Estimated by a model fitted to DFT

InGaZnO4 (P2/m), Ge occupying one Ga site in the first coordination shell of one Na atom in place of a host Zn atom, an ordered alloy | estimated HSE06 | binding energy in the neutral charge state 3.01 eV
wurtzite ZnO, C_O substitutional defect paired with Ba occupying one Zn site at nearest-neighbour distance | ML-estimated HSE06 | complex binding energy, Ba_Zn(0) + C_O(0) → Ba_Zn–C_O(0) 0.03 eV
rhombohedral perovskite LaAlO3, Ge_Al-V_O pair | ML-HSE06 | binding energy of the neutral pair 0.76 eV
α-quartz SiO2 (P3221), nearest-neighbor pair of a H atom at an interstitial site and Be in place of one Si atom | surrogate HSE06 | binding energy (positive if they attract) (Be_Si(-2) + H_i(+1) → Be_Si–H_i(-1)) 3.97 eV
zinc-blende GaP (F-43m), Be occupying one Ga site next to Ge at a site normally held by Ga | ML-HSE06 | complex binding energy with E_F at the conduction band's bottom 0.35 eV
HfO2 (Pca21), 1NN complex of a single Li atom replacing Hf with a single Ti atom replacing Hf | ML-predicted HSE06 | binding energy, neutral complex from neutral partners 0.39 eV
rutile SnO2, one F atom in place of a host O atom directly beside a single Cu interstitial | ML-estimated HSE06 | binding energy (positive if they attract) (F_O(+1) + Cu_i(+2) → F_O–Cu_i(+3)) -0.71 eV
germanium, selenium atom occupying a germanium site beside a phosphorus atom occupying a germanium site | ML-HSE06 | energy lowering upon pairing, P_Ge(+1) + Se_Ge(+2) + e⁻ → P_Ge–Se_Ge(+2) -0.08 eV
monoclinic ZrO2 (P21/c), nearest-neighbour configuration of Nb occupying one Zr site and the C_i defect | surrogate HSE06 | binding energy, neutral complex from neutral partners 1.11 eV
β-Ga2O3 (C2/m), Si_Ga-K_i complex | ML-HSE06 | binding energy with the Fermi level at the host's own trapped hole's level -0.36 eV
α-Al2O3, nearest-neighbor pair of phosphorus in place of one aluminum atom and iron on the aluminum site | ML-predicted HSE06 | defect-pair binding energy for Fe_Al(-1) + P_Al(-2) → Fe_Al–P_Al(-3) 0.24 eV
orthorhombic Si2N2O, Be on Si's site next to C on N's site | estimated HSE06 | fixed-charge binding energy for Be_Si(0) + C_N(0) → Be_Si–C_N(0) 1.32 eV
Si-I, S occupying one Si site in the first coordination shell of Na at an interstitial site | ML-estimated HSE06 | complex binding energy, S_Si(0) + Na_i(+1) + e⁻ → S_Si–Na_i(0) 0.78 eV
β-Si3N4, interstitial Fe beside Y in place of one Si atom | ML-predicted HSE06 | charge-conserving binding energy for Y_Si(-1) + Fe_i(0) → Y_Si–Fe_i(-1) 0.45 eV
In0.5Ga0.5As, with In and Ga in alternate (001) planes (the real alloy is mostly random), vacancy of Ga next to interstitial O | ML-predicted HSE06 | equilibrium binding energy at the conduction band's bottom 0.49 eV
rutile GeO2, empty O lattice site directly beside Sc occupying one Ge site | estimated HSE06 | reaction energy gain for Sc_Ge(-1) + v_O(0) → Sc_Ge–v_O(-1) 0.43 eV